According to ML-r²SCAN, Ba<sub>2</sub>TiIn<sub>3</sub>Mo<sub>2</sub> (P-1) has a formation enthalpy of -0.2 eV/atom.
At the ML-HSE06 + spin-orbit coupling level, the InAs<sub>1−x</sub>Sb<sub>x</sub> (x = 0.0625)–AlAs<sub>1−x</sub>P<sub>x</sub> (x = 0.875) heterointerface, (001) orientation, at the in-plane lattice constant of AlSb (remark: this method failed a lab check) shows a valence band offset E<sub>v</sub>(InAs<sub>0.9375</sub>Sb<sub>0.0625</sub>) − E<sub>v</sub>(AlAs<sub>0.125</sub>P<sub>0.875</sub>) of 0.3 eV.
According to ML-r2SCAN+rVV10, amorphous Zr55S36Te9 (remark: a learned potential made the glass) has a mass density ρ<sub>m</sub> of 5.8 g cm⁻³.
At the ML-r²SCAN level, Li<sub>4</sub>Ga<sub>3</sub>Si<sub>3</sub>O<sub>12</sub>Cl sodalite (at T = 300 K) shows a k<sub>L</sub> (no isotope scattering) of 8 W/(m K).
At the ML-r2SCAN+rVV10 with HSE06 band edges level, B<sub>13</sub>C<sub>2</sub>(0001) deposited on Ba<sub>2</sub>ZrS<sub>4</sub>(001), coincidence cell 2 (remark: this method failed a lab check) shows an electron barrier height of -0.9 eV.
At the ML-r2SCAN+rVV10 level, CoPt(001) on a rubidium bromide (110) substrate (remark: this method failed a lab check) shows a work of separation per unit area of 0.6 J/m^2.
According to ML-r²SCAN, the (010) face of Be<sub>2</sub>B<sub>2</sub>O<sub>5</sub> (Fdd2) (from the bulk band edges) has an ionization energy of 8.0 eV.
According to ML-r²SCAN, CuPd<sub>7</sub>S<sub>8</sub> (P2/m) has a modulus of rigidity (G) of 31 GPa.
At the ML-r²SCAN level, SrGe<sub>4</sub>Pd<sub>12</sub>Pt<sub>2</sub> (P2<sub>1</sub>/c) shows a bare plasma frequency ω<sub>pl</sub> of 3.0 eV.
According to ML-r²SCAN, CoNi<sub>3</sub>Ir<sub>2</sub> (Fddd) has a modulus of rigidity (G) of 115 GPa.
According to ML-HSE, Al substituting for Zn in ZnGeAs<sub>2</sub> (I-42d) (remark: further charges may be stable) has a charge-state transition level (+/0) referenced to the VBM of 1.1 eV.
According to ML-r2SCAN+rVV10 with HSE06 band edges, platinum diselenide (0001) deposited on sodium sulfide (110), coincidence cell 2 (remark: this method failed a lab check) has an electron barrier height of 2.3 eV.
At the ML-r2SCAN+rVV10 level, iridium(111) bonded to tantalum disilicide (0001) (remark: this method failed a lab check) shows an interface separation energy of 5.6 J/m^2.
At the ML-r2SCAN+rVV10 level, Zn-Si-Ga-Ta-O glass (cation ratio Zn:Si:Ga:Ta = 36:25:25:14) (remark: a learned potential made the glass) shows an energy of formation from the elements of -2.3 eV/atom.
According to ML-r2SCAN+rVV10 with HSE06 band edges, trigonal silica(10-11) with a CaGa<sub>2</sub>As<sub>2</sub>(11-20) overlayer, coincidence cell 2 has a valence band offset E<sub>v</sub>(CaGa<sub>2</sub>As<sub>2</sub>) − E<sub>v</sub>(SiO<sub>2</sub>) of 5.3 eV.
At the ML-HSE level, a vanadium antisite on the Lu site in LuVO<sub>4</sub> (C2/c) (remark: further charges may be stable) shows a charge-state transition level (0/-) referenced to the VBM of 3.4 eV.
At the ML-r2SCAN and r2SCAN+rVV10 level, InGa<sub>2</sub>S<sub>4</sub> (I-43m) shows a high-frequency dielectric constant ε<sub>∞</sub> of 5.8.
According to ML-HSE, a vacancy on the Hg sublattice in Cu<sub>2</sub>HgSiTe<sub>3</sub>S (P2<sub>1</sub>/m) (remark: further charges may be stable) has a charge-state transition level (0/-) referenced to the VBM of 0.0 eV.
At the ML-HSE level, AgO (P2/c) shows an estimated energy gap of 0.7 eV.
According to ML-r²SCAN, Mn3Cr10Ru3N8 (P3m1) has a K<sub>0</sub> of 218 GPa.
At the ML-HSE level, K<sub>3</sub>Mg<sub>3</sub>CoO<sub>9</sub> (Cmm2) shows a high-frequency dielectric constant ε<sub>∞</sub> of 3.7.
According to ML-HSE06 + spin-orbit coupling, the MgS<sub>0.125</sub>Se<sub>0.0625</sub>Te<sub>0.8125</sub>–Cd<sub>x</sub>Mg<sub>1−x</sub>Te (x = 0.75) heterointerface, (001) orientation, at the in-plane lattice constant of InP (remark: this method failed a lab check) has a valence band offset E<sub>v</sub>(MgS<sub>0.125</sub>Se<sub>0.0625</sub>Te<sub>0.8125</sub>) − E<sub>v</sub>(Cd<sub>0.75</sub>Mg<sub>0.25</sub>Te) of -0.7 eV.
According to ML-r²SCAN, BaMg<sub>3</sub>AgIn (P1) has an estimated energy gap of 0.0 eV.
At the ML-HSE level, Rb<sub>2</sub>Li<sub>2</sub>Mo<sub>4</sub>Se<sub>3</sub>S<sub>3</sub> (P2/c) shows a high-frequency dielectric constant ε<sub>∞</sub> of 7.2.